Output of a DFT surrogate for materials that may not exist.

We ran ML-DD-r²SCANH with spin-orbit coupling on TlGeO3 (P-1) and found that its estimated VBM–CBM gap is 3.61 eV. We ran ML-r²SCAN+rVV10 on SrSn3S4 (Pm, No. 6) and found that its compression modulus is 40.8 GPa. We ran ML-r2SCAN on Tm5AlSn3 (P6_3/mcm, No. 193) and found that its bulk resistivity at room temperature is 83 μΩ-cm. When SrCa5Zn4 (P4/mmm) is calculated with ML-r2SCAN, the formation energy per atom is -0.17 eV per atom. We ran ML-r²SCAN+rVV10 with HSE06 band edges on P-3m1 Sm2O2S(01-11) on Fm-3m MgSe(100) (remark: 4f levels left out) and found that its VBM of Sm2O2S relative to MgSe is -1.05 eV. When TaCo2Au2N2F4 (C2/c, No. 15) is calculated with ML-r2SCAN (remark: without LO-TO splitting), the highest optical phonon frequency at Γ is 852 cm⁻¹. We ran ML-r²SCAN+rVV10 with HSE06 band edges on Pm-3m PdCu3(100) on I-42d MgSiAs2(100), fit 4 (remark: this method failed a lab check) and found that its electron barrier height is 0.95 eV. We ran ML-r²SCAN+U on SrCr2(P2O7)2 (P-1, No. 2) and found that its hole effective mass mp* is 7.1 m_0.